Values estimated by a neural network for real and hypothetical materials (not simulated directly):

| compound | space group | system | theory | phonon frequency below which 90% of the heat is carried [1/cm] |
|---|---|---|---|---|
| Al8As7N | F-43m | at 300 K | ML-r2SCAN | 123 |